Surrogate-model predictions

surrogate r²SCAN+rVV10 run on Ni5Ge3 (100) (C2) covered by CuAu (110) (P4/mmm) finished: ideal work of separation = 2.83 J/m2
surrogate r²SCAN+rVV10 run on Pnma Ca2Si(100) on Cmc21 Si2N2O(010) finished: ideal work of separation = 2.57 J/m2
surrogate r²SCAN+rVV10 run on Ga3PO7 (11-20) (R3m) covered by Cu3Al (100) (Pmmn) (remark: this method failed a lab check: work of separation) finished: ideal work of separation = 2.15 J/m2
surrogate r²SCAN+rVV10 run on TaN (10-10) (P-6m2) covered by RuO2 (100) (P42/mnm) finished: ideal work of separation = 1.73 J/m2